Machine-learning estimates, not calculations

Within surrogate r2SCAN+rVV10, P42/mnm RuO2(110) on R-3m Ca2AsI(10-14) (remark: this method failed a lab check: work of separation) is found to have an ideal work of separation (W_sep) of 1.93 J/m².
Within surrogate r2SCAN+rVV10, Nb5Si3(101) covered by Ti5Te4(100) is found to have an ideal work of separation (W_sep) of 1.79 J/m².
Cr3C(010) covered by NiSi2(111) was studied in surrogate r2SCAN+rVV10, where its ideal work of separation (W_sep) equals 4.89 J/m².
Within surrogate r2SCAN+rVV10, Ni(001) in contact with PtSi(210) (remark: this method has passed no lab check, and failed one on pairs that react) is found to have a separation work of 3.51 J/m².